# Estimates from a network trained on simulations for materials that may not exist (not simulated directly)

When Ba3 Bi2 O6 (space group No. 2) is calculated with ML-r²SCANh, the electronic permittivity is 3.8.
We ran ML-r²SCAN+rVV10 on Hf2TeO5 (space group C2/c) and found that its estimated band gap is 2.1 eV.
When Cs1 O6 Pt1 Se1 (space group No. 149) is calculated with ML-r²SCAN, the electron effective mass is 10 electron masses.
When Pd and Y on each other's sites in Y3PdC (space group Pm-3m) (charge: 0) is calculated with ML-r²SCAN, the energy to exchange two nearby atoms is 3.6 eV.
When Bi vacancy in Sr2BiSbO6 (space group C2/m) (in the growth that favours it most) is calculated with ML-r²SCAN with HSE06 band edges (remark: further charges may be stable), the formation energy with Fermi level in mid gap is -0.2 eV.
When a calcium (001)/alumina (11−20) (corundum structure) stack is calculated with ML-r²SCAN+rVV10 with HSE06 band edges, the electron barrier is 2.3 eV.
When a dilute Ga impurity in C (space group No. 194) is calculated with ML-r²SCAN+rVV10, the heat of solution from its element is 6.9 eV.
We ran ML-r²SCAN on Br6 Cs2 In1 La1 (space group No. 14) and found that its estimated band gap is 3.1 eV.
We ran ML-r²SCAN with HSE06 band edges on C on the N site (C(N)) in B3 Ga1 N4 (space group No. 215) (Δμ at the growth limit of lowest defect ΔHf) (remark: further charges may be stable) and found that its formation energy with Fermi level in mid gap is 1.5 eV.
We ran ML-r²SCAN on TlAsSe2 (space group Cc) and found that its electronic permittivity by r2SCAN is 10.
We ran ML-r²SCAN+rVV10 on trigonal praseodymium(III) oxide (0001) deposited on gallium phosphide (111)B (remark: this method failed a lab check) and found that its work of separation is 1.1 J/m².
When a (10-14)-oriented Ga1 La1 Se2 surface (space group No. 166) is calculated with ML-r²SCAN+rVV10, the ionization energy is 4.1 eV.
We ran ML-r²SCAN on La4IrZn (space group Pc) and found that its bulk modulus is 42 GPa.
When Li2 Nb4 O11 (space group No. 1) is calculated with ML-r²SCAN+D4, the formation energy is -2.8 eV per atom.
We ran ML-r²SCAN and HSE06 on Nb1 O4 Y1 (space group No. 88) and found that its static dielectric constant is 19.
When monolayer GeSe on Pd(100) is calculated with ML-r²SCAN+rVV10 with HSE06 band edges (remark: this method failed a lab check), the electron barrier is 0.8 eV.